Machine-learning estimates, not calculations

rock-salt InTe(111)/cubic GaP(111)A junction | ML-estimated r2SCAN+rVV10 (remark: this method failed a lab check: work of separation) | work of separation 1.2 J/m²
orthorhombic TiSi(210)/bcc Li(100) junction | ML-estimated r2SCAN+rVV10 | work of separation 1.6 J/m²
Fm-3m LaP(100) on Fm-3m BaO(100) | ML-estimated r2SCAN+rVV10 | work of separation 0.6 J/m²
P-6m2 NbN(10-11) on Im-3m Nb(110) | ML-estimated r2SCAN+rVV10 | work of separation 4.4 J/m²
Ta(110) on N-ended TaN(0001) (tungsten carbide structure) | ML-estimated r2SCAN+rVV10 (remark: this method has passed no lab check, and failed one on pairs that react) | work of separation 6.6 J/m²
C40 NbGe$_{2}$(10-10)/tetragonal BaTe$_{2}$(112) junction | ML-estimated r2SCAN+rVV10 (remark: this method failed a lab check: work of separation) | work of separation 1.6 J/m²
L12 NbIr$_{3}$(110)/rhombohedral Ni$_{3}$Se$_{2}$(10-11) junction | ML-estimated r2SCAN+rVV10 | work of separation 2.8 J/m²
trigonal Ti$_{3}$O(0001)/cubic ScS(100) junction | ML-estimated r2SCAN+rVV10 | work of separation 2.3 J/m²
antifluorite Rh$_{2}$P(111)/orthorhombic Nb$_{2}$B$_{3}$(010) junction | ML-estimated r2SCAN+rVV10 | work of separation 4 J/m²
hcp Tl(10-10)/rock-salt InTe(111) junction | ML-estimated r2SCAN+rVV10 | work of separation 0.7 J/m²
cubic Mo$_{3}$Si(100)/tetragonal Nb$_{5}$Ge$_{3}$(110) junction | ML-estimated r2SCAN+rVV10 | work of separation 4.6 J/m²
Ir(111)–Mo$_{5}$Si$_{3}$(101) (W5Si3 structure) interface | ML-estimated r2SCAN+rVV10 (remark: this method has passed no lab check, and failed one on pairs that react) | work of separation 5 J/m²